Estimates, from a fitted model

compound | ML-estimated formation energy [eV/atom]
monoclinic LiCs<sub>2</sub>N [P2<sub>1</sub>/m]: -0.17
Sm<sub>2</sub>Br<sub>21</sub>Au<sub>5</sub>: -0.73
ordered KI<sub>0.5</sub>Cl<sub>0.5</sub>: -2.0
CRh<sub>3</sub>: -0.01
CsCd: -0.08
Rb<sub>4</sub>HgBr<sub>6</sub>: -1.6
Ir<sub>9</sub>OsSe<sub>28</sub>: -0.37
Ce<sub>5</sub>Sb<sub>3</sub>: -1.1
orthorhombic BiSF [Pnma]: -1.3
NiGa<sub>2</sub>: -0.34
P<sub>2</sub>NiO<sub>6</sub>: -2.2
Cs2Ge6O13 [C2/m]: -2.0
Ag3TlTe2: -0.18
Cd(HF2)2: -2.0
Cs<sub>2</sub>W<sub>3</sub>O<sub>10</sub>: -2.3
DyAl<sub>2</sub>TlH<sub>2</sub>Se<sub>6</sub>: -0.9
KSb<sub>3</sub>Se<sub>5</sub>: -0.46
RbWO<sub>3</sub>: -2.2
Cs<sub>2</sub>Sr<sub>2</sub>NiMo<sub>2</sub>O<sub>10</sub>: -2.3
KRbC4Br2O4: -1.1
Fe2CF2: -1.2
La<sub>3</sub>FeH<sub>11</sub>: -0.57
SrCaCoF<sub>6</sub>: -3.6
CsYS<sub>2</sub>: -2.2